Machine-learning estimates for materials that may not exist (not calculations)

Within ML-r2SCAN, Pd3Pt3Ga2 in Pmmm is found to have a plasma frequency of 4.63 eV.
Within ML-r2SCAN with HSE06 band edges, a hafnium trialuminide/diamond(001) stack (remark: this method failed a lab check) is found to have an n-type SBH of 4.14 eV.
Within an ML model of a dielectric-dependent hybrid + SOC, the CaHf<sub>x</sub>Ti<sub>1−x</sub>O<sub>3</sub> (x = 0.25)/bismuth scandate heterojunction on a (001) LaAl<sub>0.5</sub>Lu<sub>0.5</sub>O<sub>3</sub> substrate (remark: this method failed a lab check) is found to have a conduction band lineup (BiScO<sub>3</sub> measured from CaHf<sub>0.25</sub>Ti<sub>0.75</sub>O<sub>3</sub>) of 0.47 eV.
monoclinic P<sub>2</sub>O<sub>5</sub> in C2 was studied in ML-HSE06, where its electronic part of the relative permittivity (ε<sub>el</sub>) equals 2.50.